| crystal | symmetry | functional | bulk modulus [GPa] |
|---|---|---|---|
| cubic MgSc<sub>2</sub>O<sub>4</sub> | No. 227 | ML-DFT (LDA) | 163 |
| triclinic BaAlInGeS<sub>6</sub> | No. 2 | ML-DFT-r2SCAN | 30.4 |
| tetragonal Sr<sub>2</sub>NiPN | No. 123 | ML-DFT-r2SCAN | 75 |
| Zr3Tc2Pd | P4/mmm | ML-DFT-r2SCAN | 169 |
| tetragonal Pt<sub>2</sub>NiIn | No. 123 | ML-DFT-r2SCAN | 198 |
| Gd<sub>3</sub>Sc<sub>2</sub>Al<sub>3</sub>O<sub>12</sub> garnet | - | ML-DFT-r2SCAN | 169 |
| monoclinic Na<sub>4</sub>In<sub>3</sub>Ge<sub>4</sub> | No. 12 | ML-DFT-r2SCAN | 34.0 |
| cubic Ba<sub>26</sub>YO<sub>26</sub>N | No. 225 | ML-DFT-r2SCAN | 75 |
| cubic Cu<sub>11</sub>SiSn<sub>4</sub> | No. 221 | ML-DFT-r2SCAN | 123 |
| tetragonal ZrTiCu | No. 107 | ML-DFT-r2SCAN | 122 |
| C14 Laves phase DyTc<sub>2</sub> | - | ML-DFT-r2SCAN | 174 |
| orthorhombic LaBTeO<sub>5</sub> | No. 61 | ML-DFT-r2SCAN | 80 |